Properties predicted by machine learning (not simulated directly).

ML-r²SCAN shifted to the HSE06 gap predicts that PdCd(SbO4)F in C2/c has an Abbe no. of 15.9.
ML-r2SCAN meta-GGA predicts that Au$_3$RhCoNb$_2$ in Cmce, orthorhombic has an ε″ (interband, 5 eV) of 8.8.